{"formula": "Ca2Hf7O16", "sg": "R-3", "xc": "ML-r2SCAN meta-GGA", "clamped-ion dielectric permittivity ε(∞)": 4.3}
{"formula": "LaNdO3", "sg": "Pnma", "xc": "ML-r2SCAN meta-GGA", "clamped-ion dielectric permittivity ε(∞)": 4.4}
{"formula": "Ca4O12PtTi3", "sg": "R3c", "xc": "ML-r2SCAN meta-GGA", "clamped-ion dielectric permittivity ε(∞)": 5.9}
{"formula": "BiCsS2", "sg": "P2_1/c", "xc": "ML-r2SCAN and r2SCAN+rVV10", "clamped-ion dielectric permittivity ε(∞)": 5.5}
{"formula": "Ba24Mo7NbO48", "sg": "P1", "xc": "ML-r2SCAN meta-GGA", "r2SCAN-calculated ε_inf": 4.5}
{"formula": "As2MgZn2", "sg": "P4_2/nmc", "xc": "ML-HSE06 hybrid DFT", "clamped-ion dielectric permittivity ε(∞)": 12}
{"formula": "Gd3InS6", "sg": "C2", "xc": "ML-HSE06 hybrid DFT", "clamped-ion dielectric permittivity ε(∞)": 6.2}
{"formula": "IrO4Si", "sg": "Cmmm", "xc": "ML-HSE06 hybrid DFT", "clamped-ion dielectric permittivity ε(∞)": 6.3}
{"formula": "La3S6Sc", "sg": "P2_1/m", "xc": "ML-r2SCAN meta-GGA", "r2SCAN-calculated ε_inf": 6.6}
{"formula": "Al4As3P", "sg": "P-43m", "xc": "ML-r2SCAN meta-GGA", "r2SCAN-calculated ε_inf": 8}
{"formula": "N3TaZn2", "sg": "C2/c", "xc": "ML-r2SCAN meta-GGA", "r2SCAN-calculated ε_inf": 7.1}
{"formula": "Ca2MgO12Pr2Ti3", "sg": "P-1", "xc": "ML-r2SCAN meta-GGA", "r2SCAN-calculated ε_inf": 5.2}
{"formula": "barium iodate", "sg": "C2", "xc": "ML-r2SCAN meta-GGA", "r2SCAN-calculated ε_inf": 3.3}
{"formula": "BiGdO6S2", "sg": "P6_3/m", "xc": "ML-HSE06, on the structure from r2SCAN", "ion-clamped dielectric constant from the HSE06 hybrid functional": 3.8}
{"formula": "AlAsMg2N4", "sg": "Pmn2_1", "xc": "ML-r2SCAN meta-GGA", "clamped-ion dielectric permittivity ε(∞)": 4.4}
{"formula": "austinite (calcium zinc arsenate hydroxide)", "xc": "ML-r2SCANh", "clamped-ion dielectric permittivity ε(∞)": 3.1}